Estimates, from a fitted model

For each compound: ML-estimated lattice parameter a [Å]; ML-estimated atomic volume [Å³]
Ir0.9Re0.1 [Fm-3m] | 6.5, 14.17
NaEuSe2 [#166] | 4.21, 26.3
MgPt8 [#139] | 7.7, 14.88
YbAl [Fd-3m] | 6.14, 24.1
TaV2Al [#223] | 4.98, 15.21
Fe1.89Ni0.9N0.042Pd0.168P [#82] | 9.7, 11.65
YF3B2 [#191] | 6.24, 12.13
Fe0.11Cu0.89Cr2S4 [#227] | 10.2, 17.00
Fe0.85Sc0.2Mn0.01Ge0.96H6O6 [#86] | 8.8, 8.45
AgBa7Ti3S12F3 [#159] | 9.0, 24.0
Li1.11Ga0.89OHSe [#129] | 4.55, 15.30
SiPdF6 [#148] | 5.22, 12.07
Nb2.3Pb0.7Br8 [#166] | 10.6, 28.4
YMn2.64Zn16.14Ga0.1932In3.0268 [#227] | 11.3, 16.66
SmTlNi [P-62m] | 7.5, 21.0
DyGe2Rh3.8Ir0.2 [#136] | 7.8, 15.81
NaSmTe2 [#166] | 4.47, 32.5
Zr1.25Cr1.75 [#227] | 9.0, 16.33
Rh2C2O7 [Fd-3m] | 7.0, 10.28
CsW3S3 [#176] | 9.5, 23.2
K3Na8MgS4.8Se1.2N2O36 [#148] | 10.1, 14.76
Ag4TeO [I4] | 7.6, 18.94
Eu5Zn3 [I4/mcm] | 7.7, 32.9
TbNiAs [#216] | 5.01, 18.36